Surrogate-model predictions for materials that may not exist

When EuTa7O19 (space group P321) is calculated with ML-r2SCAN, the electron effective mass m* is 24.9 m_0.

When ordered Sn0.5Si3.5N5 (space group Pc) is calculated with ML-r2SCAN, the electron effective mass m* is 1.06 m_0.